Rough figures, taken from calculations and perturbed at random

InP, cadmium-phosphorus pair (Cd_In–P_In)
functional: approximate HSE06
trap level E_t − E_v (+/0): 1.11 eV

α-Al2O3 (R-3c), Ge on Al's site next to a vacancy of Al
functional: approximate HSE06
remark: Ge_Al–v_Al can rearrange into a lower defect; v_Al can rearrange into a lower defect
E_b (neutral pair from neutral constituents, positive if bound): 5.66 eV

ZnO, lithium-vacancy pair (Li_Zn–V_Zn)
functional: approximate HSE06
remark: Li_Zn probably holds its hole too weakly here
E_b (Li_Zn⁻ + V_Zn²⁻ ⇌ (Li_Zn–V_Zn)³⁻, positive if bound): -0.98 eV

monoclinic HfO2 (P21/c), Sc on Hf's site next to Sr on Hf's site
functional: approximate HSE06
E_b (Sc_Hf⁻ + Sr_Hf²⁻ ⇌ (Sc_Hf–Sr_Hf)³⁻, positive if bound): 0.14 eV

GaN, silicon-tin pair (Si_Ga–Sn_Ga)
functional: approximate HSE06
E_b (neutral pair from neutral constituents, positive if bound): -0.51 eV

Si, phosphorus-hydrogen pair (P_Si–Hᵢ)
functional: approximate HSE06
E_b (P_Si⁺ + Hᵢ⁺ ⇌ (P_Si–Hᵢ)²⁺, positive if bound): 0.03 eV

beta-Si₃N₄, boron-silicon pair (B_Si–Si_N)
functional: approximate HSE06
remark: B_Si–Si_N(0) can rearrange into a lower defect; B_Si–Si_N can rearrange into a lower defect
E_b (B_Si⁻ + Si_N⁺ ⇌ (B_Si–Si_N)⁰, positive if bound): 2.17 eV

4H-SiC, boron-phosphorus pair (B_C–P_Si)
functional: approximate HSE06
E_b (neutral pair from neutral constituents, positive if bound): 3.98 eV

monoclinic ZrO₂, niobium-hydrogen pair (Nb_Zr–Hᵢ)
functional: approximate HSE06
E_b (Fermi energy at mid-gap, positive if bound): 0.07 eV

beta-Ga₂O₃, lithium-vacancy pair (Li_Ga–V_O)
functional: approximate HSE06
E_b (Li_Ga²⁻ + V_O²⁺ ⇌ (Li_Ga–V_O)⁰, positive if bound): 2.71 eV

zircon-type ZrSiO₄, phosphorus-vacancy pair (P_Si–V_Si)
functional: approximate HSE06
remark: P_Si–v_Si can rearrange into a lower defect; v_Si can rearrange into a lower defect
E_b (P_Si⁺ + V_Si⁴⁻ ⇌ (P_Si–V_Si)³⁻, positive if bound): 1.13 eV

AlN, calcium-magnesium pair (Ca_Al–Mg_Al)
functional: approximate HSE06
trap level E_t − E_v (0/−): 0.64 eV

InGaZnO₄ (P2/m, monoclinic), magnesium-tin pair (Mg_Zn–Sn_Ga), compositionally ordered alloy
functional: approximate HSE06
E_b (Mg_Zn⁰ + Sn_Ga⁺ ⇌ (Mg_Zn–Sn_Ga)⁺, positive if bound): 0.1 eV

rutile GeO₂ (P4₂/mnm, tetragonal), silicon-vacancy pair (Si_Ge–V_Ge)
functional: approximate HSE06
remark: Si_Ge–v_Ge(+2) can rearrange into a lower defect; Si_Ge–v_Ge can rearrange into a lower defect; v_Ge(0) can rearrange into a lower defect; the host may rearrange around v_Ge(0); v_Ge can rearrange into a lower defect
E_b (Si_Ge⁰ + V_Ge⁰ + 2 h⁺ ⇌ (Si_Ge–V_Ge)²⁺, positive if bound): 0.22 eV

Ge, nickel diffusing interstitially, q=0
functional: approximate r²SCAN
migration barrier in all three dimensions: 0.72 eV

GaAs, nitrogen-silicon pair (N_As–Si_Ga)
functional: approximate HSE06
E_b (Fermi energy at the conduction band edge, positive if bound): 0.21 eV

cubic Y₂O₃, fluorine-vacancy pair (F_O–V_O)
functional: approximate HSE06
E_b (neutral pair from neutral constituents, positive if bound): 0.33 eV

ordered Hf₀.₅Zr₀.₅O₂ (Pc, monoclinic), carbon-nitrogen pair (C_O–N_O), compositionally ordered alloy
functional: approximate HSE06
remark: a level of C_O–N_O may be missing
trap level E_t − E_v (3+/+): 2.94 eV

bixbyite In₂O₃ (Ia3̄, cubic), zinc-vacancy pair (Zn_In–V_In)
functional: approximate HSE06
remark: the host may rearrange around Zn_In–v_In(+2); the host may rearrange around Zn_In(+1); the host may rearrange around v_In(+1)
E_b (Zn_In⁺ + V_In⁺ ⇌ (Zn_In–V_In)²⁺, positive if bound): 1.07 eV

zinc-blende BN (F4̄3m, cubic), arsenic diffusing interstitially, q=+5
functional: approximate r²SCAN
remark: In r2SCAN a form with the displaced host atom further from the guest, or the host further rearranged, lies up to 1.0 eV below the lowest compact form
migration barrier in all three dimensions: 7.2 eV

alpha-quartz SiO₂ (P3₂21, trigonal), magnesium-fluorine pair (Mg_Si–Fᵢ)
functional: approximate HSE06
remark: Mg_Si–F_i(+1) can rearrange into a lower defect; the host may rearrange around Mg_Si–F_i(+1); Mg_Si–F_i can rearrange into a lower defect; the host may rearrange around Mg_Si(+1); a lower state of Mg_Si(+1) may be missing; F_i can rearrange into a lower defect
E_b (Mg_Si⁺ + Fᵢ⁰ ⇌ (Mg_Si–Fᵢ)⁺, positive if bound): 1.62 eV

Sc2O3 (Ia-3), Zr migration by the vacancy mechanism, bixbyite, on Sc's site, paired with a vacancy of Sc, charge -2
functional: approximate HSE06
migration barrier in all three dimensions: 3.03 eV

Ru, vacancy-assisted diffusion of substitutional molybdenum on ruthenium sites
functional: approximate r²SCAN
migration barrier in all three dimensions: 1.85 eV

hexagonal La₂O₃ (P3̄m1, trigonal), indium diffusing interstitially, q=+1
functional: approximate r²SCAN
migration energy in the (0 0 1) plane: 1.2 eV